Estimates from a network trained on simulations for possibly hypothetical materials.

1. CsAgBeCl4 (space group P2_1/m): ML-r²SCAN+rVV10 hole mass 2.82 m_e
2. Sn12H4F6 (space group C2/c): ML-r²SCAN+rVV10 hole mass 0.49 m_e
3. K2Mg2(SO4)3 (space group P213): ML-r2SCAN meta-GGA hole mass 26.7 m_e
4. Ca6MgNi2Se3O18 (space group Cmm2): ML-r2SCAN meta-GGA hole mass 3.5 m_e
5. C17H16AtNO2 (space group R3): ML-r²SCAN+rVV10 hole mass 8.7 m_e
6. CsCuSe (space group P4/nmm): ML-r2SCAN meta-GGA hole mass 0.99 m_e
7. Mg3InNi3Sn3N9 (space group I4/mmm): ML-r2SCAN meta-GGA hole mass 1.06 m_e
8. Tl2LiPCl6 (space group P-3m1): ML-r²SCAN+rVV10 hole mass 1.96 m_e
9. C10H8RbN3O2 (space group P-1): ML-r²SCAN+rVV10 hole mass 11.3 m_e
10. C16H12BrNOS (space group P-1): ML-r²SCAN+rVV10 hole mass 8.3 m_e
11. SrAg2CrN2S2 (space group C2): ML-r²SCAN+rVV10 hole mass 0.63 m_e
12. Cs2Tl2V2O7 (space group R-3): ML-r2SCAN meta-GGA hole mass 3.8 m_e